Predictions of a model fitted to DFT for known or invented materials.

With ML-r2SCAN+rVV10, we obtain for amorphous silicon-antimony-tellurium (22 at.% Si, 20 at.% Sb and 58 at.% Te) (remark: a learned potential made the glass) an E of 18.7 GPa.
With ML-DFT-r2SCAN, we obtain for the (001) face of AuVB (space group Pnma) a surface energy of 1.14 J/m2.
With ML-DFT-HSE06, we obtain for Mg-site Al in Mg5ZnO6 (space group C2/m) (remark: further charges may be stable) a (+/0) charge transition level above the VBM of 5.58 eV.
With ML-r2SCAN+rVV10, we obtain for amorphous La56As44 (remark: a learned potential made the glass) an E of 49.5 GPa.
With ML-r2SCAN+rVV10, we obtain for cobalt (0001)/rock salt-type zirconium carbide (001) (remark: this method failed a lab check) an interface separation energy of 2.95 J/m2.
Calculations on Hf-site Ti in HfO2 (space group P2_1/c) with ML-DFT-HSE06 (remark: further charges may be stable) yield a (+/0) charge transition level above the VBM of 0.35 eV.
Calculations on amorphous Zr-La-Hf-O (cation ratio Zr:La:Hf = 57:37:6) with ML-r2SCAN+rVV10 (remark: a learned potential made the glass) yield a formation energy E_f of -3.73 eV atom⁻¹.
With ML-r2SCAN+rVV10 with HSE06 band edges, we obtain for antisite Cd on the Al sublattice in AgCd2AlO4 (space group I-42m) (remark: further charges may be stable) a (0/-) charge transition level above the VBM of 1.08 eV.
With ML-DFT-r2SCAN, we obtain for TmCoGe2 (space group Cmcm) a resistivity ρ at 300 K of 24.4 μΩ·cm.
Calculations on monolayer ZrSe2 on PdTe2 with ML-r2SCAN+rVV10 with HSE06 band edges (remark: this method failed a lab check) yield an n-type barrier height of 0.26 eV.
Calculations on CsN (space group Fm-3m) with ML-DFT-r2SCAN (remark: without LO-TO splitting) yield an ω_max(Γ) of 1136 1/cm.
Calculations on an O vacancy defect in Sr6NpRh(FeO3)6 (space group R-3) with ML-DFT-HSE06 (remark: further charges may be stable) yield a (+/0) charge transition level above the VBM of 1.54 eV.
With ML-r2SCAN+rVV10, we obtain for amorphous Si32.1Hf9O12.4N46.5 (remark: a learned potential made the glass) a material density of 4.65 g/cc.
With ML-DFT-r2SCAN, we obtain for PdNi4P2 (space group P4_2/mnm) a heat of formation of -0.48 eV atom⁻¹.
Calculations on O-site N in Ba6SnNb4O18 (space group R-3m) (in the growth that favours it most) with ML-r2SCAN with HSE06 band edges (remark: further charges may be stable) yield a defect formation energy at mid-gap of 2.23 eV.
Calculations on CsSrScBr6 (space group P-31c) with ML-r2SCAN+rVV10 yield a predicted energy band gap of 3.82 eV.
With ML-r2SCAN with HSE06 band edges, we obtain for C-site As in CaZn(CO3)F (space group P-6) (remark: further charges may be stable) a (+/0) charge transition level above the VBM of 2.76 eV.
With ML-r2SCAN+rVV10 with HSE06 band edges, we obtain for an antifluorite sodium oxide (111)/trigonal CaZn2P2 (10-11) heterostructure a VBO (Na2O − CaZn2P2) of -2.43 eV.
Calculations on HfMnSb4 (space group Cm) with ML-DFT-HSE06 yield a predicted energy band gap of 0.00 eV.
Calculations on HfTe2TiTl4 (space group P4/mmm) with ML-DFT-PBEsol yield a shear modulus of 18.8 GPa.
Calculations on Be on Li's site in LiBeSb (space group P4/nmm) with ML-r2SCAN with HSE06 band edges (remark: further charges may be stable) yield a (+/0) charge transition level above the VBM of 0.77 eV.
With ML-r2SCAN+rVV10, we obtain for rhodium (001)/M′-fergusonite-type yttrium tantalate (010) (remark: this method failed a lab check) an interface separation energy of 1.10 J/m2.
Calculations on S-site P in Ag2CdSiS4 (space group Pna2_1) with an ML model of the study of a defect (r2SCAN, against HSE06's band edges) (remark: further charges may be stable) yield an energy of formation of the defect with the Fermi energy at the gap centre, in the growth limit that favours it of 1.07 eV.
Calculations on the interface of In0.625Ga0.375P with Al0.5625Ga0.4375As0.5Sb0.5 on a (001) InP substrate with ML-HSE06 + SOC (remark: this method failed a lab check) yield a CBO (Al0.5625Ga0.4375As0.5Sb0.5 − In0.625Ga0.375P) of 0.62 eV.